Surrogate-model predictions

compound & space group & case & theory & result \\
\hline
monoclinic HfO2 & P21/c & interstitial Cu next to interstitial vanadium (V, which isn't a vacancy) & estimated DFT-HSE06 & pairing energy (n-type limit, E$_{F}$ = E$_{c}$, positive means attraction) 0.42 eV \\
wurtzite GaN & - & Sn on Ga's site next to interstitial Li & ML-estimated HSE06 & E_B (neutral) -0.13 eV \\